Estimated by a model fitted to DFT

With ML-estimated HSE06, we obtain for a complex of Mg replacing a Ge atom and substitutional Si on the Ge sublattice in quartz-type GeO2 a binding energy, neutral complex from neutral partners of 0.46 eV.
With ML-predicted HSE06, we obtain for an extra H atom between lattice sites immediately neighbouring the Cl-on-Si substitution in zinc-blende SiC a binding energy for Cl_Si(+1) + H_i(+1) → Cl_Si–H_i(+2) of 1.48 eV.
With estimated HSE06, we obtain for B on Ga's site next to Ti on Ga's site in wurtzite GaN [P63mc] a binding energy evaluated at the valence band's top of 0.04 eV.
With surrogate HSE06, we obtain for the nearest-neighbour pair of a single Mg atom replacing Ga and one Na atom in place of a host Ga atom in zinc-blende GaAs a binding energy (attraction positive) for Mg_Ga(-1) + Na_Ga(0) → Mg_Ga–Na_Ga(-1) of 0.18 eV.
With ML-predicted HSE06, we obtain for bromine in place of one oxygen atom paired with sodium substituting for tin in litharge-type SnO an equilibrium binding energy at the conduction band's bottom of 0.45 eV.
With ML-predicted HSE06, we obtain for a single Be atom replacing Al in the first coordination shell of a single N atom replacing O in θ-Al2O3 a binding energy (positive if they attract) (between neutral defects) of 1.34 eV.
With surrogate HSE06, we obtain for Pd on Ge's site next to interstitial F in zinc-blende SiGe [F-43m] (an ordered alloy) a binding energy (positive if they attract) (Pd_Ge(-1) + F_i(-1) → Pd_Ge–F_i(-2)) of 0.17 eV.
With ML-estimated HSE06, we obtain for a complex of the Si interstitial and the Fe interstitial at nearest-neighbour separation in diamond cubic Si a neutral complex dissociation energy of 1.55 eV.
Calculations on the nearest-neighbour configuration of Ga substituting for Hf and substitutional B on the Zr site in Hf0.5Zr0.5O2 in hafnia's polar orthorhombic form, with Hf and Zr in alternate (001) planes with ML-estimated HSE06 yield an energy lowering upon pairing, B_Zr(+1) + Ga_Hf(0) → B_Zr–Ga_Hf(+1) of 1.17 eV.
Calculations on substitutional Ni on the Hf site and Mg at a site normally held by Hf on neighbouring sites in monoclinic HfO2 [P21/c] with estimated HSE06 yield an energy released by the reaction Mg_Hf(-2) + Ni_Hf(-2) → Mg_Hf–Ni_Hf(-4) of -0.59 eV.
With estimated HSE06, we obtain for the 1NN complex of Zn at a site normally held by Be with the Ba-on-Be substitution in alpha-BeO a binding energy, neutral complex from neutral partners of 0.09 eV.
With ML-estimated HSE06, we obtain for P in place of one N atom next to an Y atom occupying an Al site in wurtzite AlN [P63mc] a defect-pair binding energy for P_N(+3) + Y_Al(+1) → P_N–Y_Al(+4) of 1.19 eV.